These calculated values have been blurred a little, so none is exact.

With exchange and correlation described by approximate HSE06, the migration barrier (along [0 0 1]) for Ni migration by the interstitial mechanism in GeO2 (P3121, α-quartz, charge +1, unpaired electrons: 1) is about 0.31 eV.
Within approximate HSE06, the migration barrier (in all three dimensions) for diffusion of the P_N-V_N complex in wurtzite GaN (1+ charge state) comes to about 4.53 eV.
Evaluating the migration barrier (in all three dimensions) for As interstitial migration in zincblende GaP (1- charge state) with approximate HSE06 gives 0.52 eV.
At the approximate r²SCAN level, the migration barrier (within the (0 0 1) plane) for Pd migration by the interstitial mechanism in YOF (R-3m, rhombohedral, charge 0) is 1.32 eV.
Question: For diffusion of the P_Si-V_Si complex in 3C-SiC (1+ charge state) (remark: In r2SCAN the search met a form with two or more host atoms on other elements' sites, 3.4 eV under the path's top; The program warned of excitonic_instability at the lowest form or on the highest hop, so an electronic state may not be the lowest; At the highest saddle the closed shell isn't the lowest electronic state; If the spin changes on the way, to 2 unpaired electrons, the barrier in r2SCAN could be as low as 5.68 eV; If the spin changes on the way, to 2 unpaired electrons, the barrier in HSE06 could be as low as 6.40 eV), what is the migration barrier (in all three dimensions) in approximate r²SCAN? Answer: about 6.28 eV.
In the case of Li interstitial migration in garnet Y3Al5O12 (1+ charge state), the migration barrier (in all three dimensions) from approximate HSE06 is about 0.2 eV.
As for Cu interstitial migration in 3C-SiC (1+ charge state), the migration barrier (in all three dimensions) with approximate HSE06 comes out at 1.61 eV.
